Estimates, from a fitted model

For each compound: ML-estimated Debye temperature θ_D [K]; ML-estimated Knoop hardness [HV]; ML-estimated bulk modulus [gigapascals]; ML-estimated volume per atom [Å³ per atom]; ML-estimated shear modulus [GPa]
Au2 Cu1 Er1, 200 309 117 17.9 35
Ba2 Bi1 O6 Pt1, 290 678 132 15.1 46
Ag11 Ca6 Pt1, 200 239 59 23 21
Ge1 Sc1 Se1, 330 420 72 20 45
Ba0.5Ca0.5PPd3, 220 433 104 17.8 40
Ba1 Fe2 Ge2, 280 432 65 20 36
Pt0.22Ir0.78, 350 180 332 14.3 170
Ag1 Hf1 P2, 320 453 118 17.4 55